Properties predicted by machine learning (not first-principles results).

We ran ML-r2SCAN+rVV10 on Ag2CdSnO2Se2 (Fmm2) and found that its widest phonon gap is 122 cm-1.